Estimates for ideal, clean interfaces

Formula & Functional & Remark & Result \\
\hline
Cu$_{3}$Au(111) coating on GeO$_{2}$(110) (rutile structure) & ML-estimated r²SCAN+rVV10 & this method failed a lab check: a work of adhesion's change between two substrates & work of interfacial separation per unit area 1.1 J m-2 \\
NbTe$_{4}$(111) on Ta$_{2}$N(0001) & ML-estimated r²SCAN+rVV10 & - & interface separation energy 3 J m-2 \\